To the reader: each result here is what a machine-learned model estimates the named functional would give, not a calculation or measurement. Some random noise has been added.

Question: For substitutional Te on the Ge site located at the germanium(001)/pentavanadium trisilicide boundary (remark: an idealized interface), what is the segregation energy (final minus initial energy as the dopant leaves the semiconductor interior for the best interface site) in surrogate r2SCAN? Answer: about -3.0 eV.
Entry for molybdenum on silicon(111) with an extra N atom between lattice sites at the interface (remark: an idealized interface): surrogate r2SCAN segregation energy (energy change on moving the dopant from inside the semiconductor to its most stable interface site) = -1.10 eV.
In this work, the dopant segregation energy for Er$_5$Si$_3$ on germanium(111) with an extra H atom between lattice sites at the interface (remark: an idealized interface) at the surrogate r2SCAN level is about -1.8 eV.
Note on ZrVSi on SiGe(001) with one Te atom in place of a host Si atom at the interface (remark: an idealized interface): segregation energy per atom (most stable interface position minus a position inside the semiconductor) with surrogate r2SCAN is about -2.2 eV.
Surrogate r2SCAN puts the interface segregation energy for a substitutional Bi atom at the interface between Ni$_3$Sn$_4$ and silicon(001) (remark: an idealized interface) at -1.1 eV.
The surrogate r2SCAN prediction for the minimum segregation energy (interface minus semiconductor interior, at the most favourable site) of the Ga-on-Si substitution at the interface between amorphous hafnium silicate and silicon(001) (remark: an idealized interface; a learned potential made the glass) is about -0.04 eV.
